A fitted model's guesses for materials that may not exist (not calculations)

We ran ML-r2SCAN+rVV10 on Zr12H8MnCl6O5 (space group P-1, no. 2) and found that its highest spin moment in any atom-centred sphere is 2.5 μ_B.
When Ca5Mg5Cu2O12 (space group C2/m, no. 12) is calculated with ML-r2SCAN+U, the highest spin moment in any atom-centred sphere is 0.7 μ_B.
We ran ML-r²SCAN on Ba3Ca3Y2Os3PtO18 (space group P3m1, no. 156) and found that its highest spin moment in any atom-centred sphere is 1.1 μ_B.
When Na2CoAs2 (space group P63/mmc, no. 194) is calculated with ML-r²SCAN, the highest spin moment in any atom-centred sphere is 1.3 μ_B.
When Ti3V3Pt2 (space group R32, no. 155) is calculated with ML-r²SCAN, the highest spin moment in any atom-centred sphere is 0.8 μ_B.
When Hf2ZrTiMn2O12 (space group P42nm, no. 102) is calculated with ML-r2SCAN+U, the highest spin moment in any atom-centred sphere is 2.6 μ_B.
When Yb2Al2NiAs2O12 (space group C2/c, no. 15) is calculated with ML-r2SCAN+U, the highest spin moment in any atom-centred sphere is 1.6 μ_B.
We ran ML-r²SCAN on CrCoPt (space group P63/mmc, no. 194) and found that its highest spin moment in any atom-centred sphere is 2.6 μ_B.
We ran ML-r²SCAN on Sc4NiRh2In (space group R-3m, no. 166) and found that its highest spin moment in any atom-centred sphere is 0.5 μ_B.
When Nb9CuSi12RhW3 (space group Cm, no. 8) is calculated with ML-r²SCAN, the highest spin moment in any atom-centred sphere is 0.4 μ_B.
When RhCoPtAl (space group F-43m) is calculated with ML-r²SCAN, the highest spin moment in any atom-centred sphere is 2.0 μ_B.
When MnFe(SeO3)3 (space group P212121) is calculated with ML-r2SCAN+U, the highest spin moment in any atom-centred sphere is 4.2 μ_B.